Estimates from a network trained on simulations (not calculations)

NbRbO<sub>3</sub> in P2<sub>1</sub>/c by ML-PBEsol => E-modulus 58 GPa